Learned estimates of DFT results for materials that may not exist (not calculations).

OsB2 on GaP(110) | ML-r²SCAN | interface energy E_int: 1.56 J m-2